orthorhombic NdScTe3(101) surface in Pnma by ML-r2SCAN+rVV10 -> specific surface energy 0.64 J m-2
tetragonal Lu2Cu2Sb(221) surface in P4/mbm by ML-DFT-r2SCAN -> specific surface energy 1.20 J m-2
orthorhombic Ti5W7C14(111) surface in C2221 by ML-DFT-r2SCAN -> specific surface energy 2.46 J m-2
monoclinic Th2TiO6(013) surface in P21/c by ML-DFT-r2SCAN -> specific surface energy 0.97 J m-2
Mn6VO12 in R-3, (0001) surface by ML-DFT-r2SCAN -> specific surface energy 0.67 J m-2
hexagonal Rb2Na3CuAs2(10-10) surface in P63/mmc by ML-r2SCAN+rVV10 -> specific surface energy 0.37 J m-2
La3PtAg2 in P4/mmm, (213) surface by ML-DFT-r2SCAN -> specific surface energy 0.86 J m-2
orthorhombic CaAsS(021) surface in Pmn21 by ML-DFT-r2SCAN -> specific surface energy 0.49 J m-2